Estimated by a model fitted to DFT

alpha-Al2O3 (R-3c), In on Al's site next to interstitial Be / estimated DFT-HSE06 / binding energy (positive if they attract) (In_Al(-1) + Be_i(0) → In_Al–Be_i(-1)): 1.15 eV